# Predictions of a model fitted to DFT for possibly hypothetical materials (not simulated directly)

[ML-HSE06] orthorhombic O₆Rb₂Si₂Zn in C222₁, no. 20: predicted electronic band gap Eg with SOC included = 5.72 eV
[ML-r²SCAN] Mg2B2Ru3Rh3 in P-1: T_vis of a 10 nm film = 19.2 %
[ML-r²SCAN] trigonal Au₂LaMg₂Sn₄Y₄ in P3̄m1, no. 164: N(EF) = 0.407 per eV per atom
[ML-r2SCAN+U shifted to the HSE06 gap] tetragonal MgMo₂O₈Sr₃ in P4mm, no. 99: refractive index nc at 589 nm = 2.22
[ML-HSE06] cubic NY in Fm3̄m, no. 225, O_N center (remark: further charges may be stable): donor level (+/0) below Ec = 0.00 eV
[ML-r²SCAN] trigonal GaInSc₃Sn in P3, no. 143: universal anisotropy index (5G_V/GR + KV/KR − 6) = 0.96
[ML-r²SCAN] tetragonal Co₃Si₄Zn in I4/mmm, no. 139: ferromagnetic stabilization energy relative to the lowest competing magnetic order = 0 meV per magnetic atom
[ML-r²SCAN] triclinic CuK₂NbS₄ in P1̄, no. 2: gap to the next-higher conduction band = 0.06 eV